Provenance: each value below was estimated by a machine-learned model emulating the named method, and none was calculated or measured. Some random noise has been added.

The neutral-pair binding energy (positive when the pair is more stable than its separate neutral parts) that ML-estimated HSE06 assigns to a defect pair in HfO2 (Pca21) with Te at a site normally held by O next to the F_i defect is about 1.04 eV.
The association energy (energy released on pairing, with all species neutral) obtained with ML-estimated HSE06 for the nearest-neighbour configuration of H occupying one Ge site and the Nb_i defect in SiGe, ordered as zinc blende (the real alloy is random) is 2.5 eV.
[ML-estimated HSE06] The pair binding energy (neutral charge states, negative if unbound) for a pair of adjacent defects in hafnon, HfSiO4 comprising a single C interstitial and a single Al atom replacing Si is about 2.8 eV.
Modelling C substituting for S directly beside an added H atom on top of the layer in monolayer MoS2 with ML-estimated HSE06, one finds that the pair binding strength (energy by which the neutral pair lies below its separate neutral constituents) is 3.2 eV.
If you need the interfacial segregation energy for Y on Ge(001) with substitutional B at the interface (remark: an idealized interface), ML-estimated r2SCAN gives -0.8 eV.
For a system consisting of an overlayer of Mo(110) on KCl(001) (rock salt structure) with Al at an areal density of 11.8 nm^-2 at the buried interface (remark: not checked against measurements), the ML-estimated r2SCAN work of separation is 0.25 J/m².
In the ML-estimated r2SCAN+rVV10 description of Rh(111) on corundum-type Al2O3(0001) with 2.6 H atoms per square nanometre trapped beneath the film (remark: this method failed a lab check: a work of adhesion's change between two substrates), the relaxed work of adhesion is 1.19 J/m².
In this work, the pair binding strength (energy by which the neutral pair lies below its separate neutral constituents) for HfO2 (Pca21) with Hf at an interstitial site sitting right next to interstitial Ag at the ML-estimated HSE06 level is 0.17 eV.
Density functional theory with ML-estimated HSE06 puts the binding energy (energy released when two neutral defects form a neutral pair) for Re substituting for Zr next to Br occupying one O site in ZrSiO4 (I41/amd) at 4.4 eV.
Applied to one Se atom in place of a host Te atom in the first coordination shell of an extra Cr atom between lattice sites in zinc-blende ZnTe, ML-estimated HSE06 gives the pair dissociation energy (energy needed to split the neutral pair into isolated neutral defects) as 0.1 eV.
The table lists the ML-estimated HSE06 pairing energy (isolated neutral defects minus neutral pair, positive if bound) for Cr occupying one Ge site and O substituting for Si side by side in SiGe as 2.3 eV.
If ML-estimated r2SCAN is used for an interstitial W atom at an interface site in the Tl (hcp)/Si(001) stack (remark: an idealized interface), the resulting energy of segregation (dopant at the optimal interface site minus dopant in the semiconductor) is about -0.8 eV.
ML-estimated r2SCAN+rVV10 predicts the relaxed work of separation for Li(110) in contact with Mo2C(111) (ζ-Fe2N structure) across an interface containing C at 0.58 monolayer coverage (remark: this method has passed no lab check, and failed one on pairs that react) to be 2.90 J/m2.
What does ML-estimated r2SCAN give for the interfacial segregation energy (energy at the preferred interface site, taking the semiconductor interior as zero) of As occupying one Ge site at the plane of contact between Er3Si5 (AlB2 type with ordered vacancies) and Ge(110) (remark: an idealized interface)? -1.24 eV.
Note that the ML-estimated HSE06 complex binding energy (sum of the two neutral formation energies minus that of the neutral pair) for monoclinic ZrO2 containing the Ag_i defect and the N_O substitutional defect as nearest neighbours is 2.8 eV.
Within ML-estimated HSE06, the neutral binding energy (referenced to the two isolated neutral defects, positive if pairing is favoured) for one Al atom in place of a host Si atom in the first coordination shell of the Mg-on-Si substitution in ZrSiO4 (I41/amd) comes to -0.24 eV.
Here the binding energy of the added interstitial for Ge containing one Ta atom in an interstitial position attached to a single S2V defect (remark: all defects neutral) is given by ML-estimated HSE06 as 2.7 eV.
Within ML-estimated r2SCAN, the segregation energy (best interface site versus semiconductor bulk, negative values favour pile-up) for the Sb-on-Ge substitution at the interface that Ge(111) forms with Ru (hcp) (remark: an idealized interface) comes to -0.8 eV.
